Approximate values from a learned model (not calculations)

single-layer PdSe₂ supported on NiTe₂ by ML-r2SCAN+rVV10 → ideal work of separation (unrelaxed) 0.3 J m-2